compound, symmetry, functional, remark, result
MoB deposited on GaN(0001), -, ML-r²SCAN with HSE06 band edges, this method failed a lab check, electron injection barrier 1.32 eV
"NiZn deposited on Si(001), with interfacial Ge", -, ML-r²SCAN with HSE06 band edges, this method failed a lab check, electron injection barrier 0.48 eV
CaWO4(001) [I4_1/a] deposited on Al2O3(01-12) [R-3c], -, ML-r²SCAN+rVV10, this method failed a lab check, W_sep 1.72 J m-2
ZnGeP2(110) [I-42d] deposited on Cu2S(100) [P4_32_12], -, ML-r²SCAN+rVV10, this method failed a lab check, W_sep 0.88 J m-2
BaNi6P2, R-3m, ML-r²SCAN, -, intraband plasma frequency 3.15 eV
Mn6GeTe4, P4/n, ML-r²SCAN+rVV10, -, bulk modulus B 25.3 GPa
C15H16N2O2, #2, ML-r²SCAN+rVV10, -, effective mass (holes) 9.0 m_0
Ba5Zn2Sn, I4/mcm, ML-r²SCAN, -, predicted Eg 0.00 eV